Machine-learning estimates, not calculations

Q: What does ML-predicted r²SCAN+rVV10 give for Co(0001) on NbSi2(0001) (C40 structure) (remark: this method has passed no lab check, and failed one on pairs that react)?
A: The work of separation is 4.26 J/m².

Q: What does ML-predicted r²SCAN+rVV10 give for CaCN₂(011̄2)/GaP(110)?
A: The work of separation is 0.98 J/m².

Task: estimate the ML-predicted r²SCAN+rVV10 result for Ir(111)/ZnSiO₃(110) (remark: this method failed a lab check: work of separation).
Answer: work of separation 1.42 J/m²

Q: What does ML-predicted r²SCAN+rVV10 give for TiAl₃(101)/K₃Sb(101̄1) (remark: this method failed a lab check: work of separation)?
A: The work of separation is 0.98 J/m².

Q: What does ML-predicted r²SCAN+rVV10 give for TaS₂(0001)/Cs(111)?
A: The work of separation is 1.33 J/m².

Q: What does ML-predicted r²SCAN+rVV10 give for Pm-3m NdZn(111) on P4/nmm BiOF(001) (remark: this method failed a lab check: work of separation)?
A: The work of separation is 1.77 J/m².

Task: estimate the ML-predicted r²SCAN+rVV10 result for orthorhombic SrZrO₃(010)/Ga₂AsP(100) [zincblende (110)].
Answer: work of separation 1.02 J/m²

Q: What does ML-predicted r²SCAN+rVV10 give for Na(110)/Gd₂Ti₂O₇(110) (remark: this method failed a lab check: work of separation)?
A: The work of separation is 0.9 J/m².

Q: What does ML-predicted r²SCAN+rVV10 give for Pm-3m VTc(111) on P42/mnm CrO2(101)?
A: The work of separation is 3.55 J/m².

Task: estimate the ML-predicted r²SCAN+rVV10 result for Ru(0001)/LuS(100).
Answer: work of separation 2.55 J/m²

Q: What does ML-predicted r²SCAN+rVV10 give for Pm-3m FeNi3(111) on Fm-3m Rb2S(111) (remark: this method failed a lab check: work of separation)?
A: The work of separation is 0.4 J/m².

Task: estimate the ML-predicted r²SCAN+rVV10 result for cubic CdSe(110)/CuGaSe₂(101).
Answer: work of separation 0.6 J/m²